Machine-learning estimates, not calculations

| Formula | Functional | Remark | Work of separation [J/m²] |
|---|---|---|---|
| film of I4/mcm CuAl$_2$(101) on Im-3m Mo(111) | ML-estimated r2SCAN+rVV10 | - | 4.1 |
| film of P4$_2$/mnm ZnF$_2$(100) on Fm-3m GeTe(100) | ML-estimated r2SCAN+rVV10 | - | 0.3 |
| P4/mmm BaNb4O6(001) on P-3m1 Ta2C(01-11) | ML-estimated r2SCAN+rVV10 | - | 2.2 |
| film of Pm-3m LaSn$_3$(110) on P2$_1$/c Pt$_5$Se$_4$(001) | ML-estimated r2SCAN+rVV10 | - | 1.9 |
| film of P6$_3$mc MgTe(10-10) on R-3m AgScO$_2$(01-12) | ML-estimated r2SCAN+rVV10 | - | 0.7 |
| film of Pm-3m SrTl(110) on Fm-3m Ni(111) | ML-estimated r2SCAN+rVV10 | - | 2.5 |
| film of Cmcm CaAg(010) on R3m KNO$_3$(11-20) | ML-estimated r2SCAN+rVV10 | this method failed a lab check: work of separation | 1 |
| film of Im-3m Ta(110) on F-43m InP(110) | ML-estimated r2SCAN+rVV10 | this method failed a lab check: work of separation | 2.9 |
| film of F-43m CdS(110) on Pm-3m BaZrO$_3$(100) | ML-estimated r2SCAN+rVV10 | - | 0.7 |
| film of P-43m Cu$_3$VSe$_4$(110) on P6$_3$/mmc MoS$_2$(0001) | ML-estimated r2SCAN+rVV10 | - | 0.4 |
| film of P-31m Ta$_2$N(10-10) on P6$_3$/mmc PtSn(10-10) | ML-estimated r2SCAN+rVV10 | - | 2.6 |
| film of Pmmn CuTe(001) on C2/m Ga$_4$GeO$_8$(001) | ML-estimated r2SCAN+rVV10 | this method failed a lab check: work of separation | 0.3 |
| film of F-43m ZnSe(110) on P-3m1 Sm$_2$O$_2$Se(01-11) | ML-estimated r2SCAN+rVV10 | - | 0.5 |
| film of P4$_2$/mnm MoO$_2$(100) on P6/mmm YCu$_5$(10-10) | ML-estimated r2SCAN+rVV10 | - | 2.5 |
| film of Fm-3m Cu(100) on Pm-3m BaSnO$_3$(100) | ML-estimated r2SCAN+rVV10 | this method failed a lab check: work of separation | 1.9 |
| Fm-3m Al(100) on P4/mmm TiAl(110) | ML-estimated r2SCAN+rVV10 | - | 3.4 |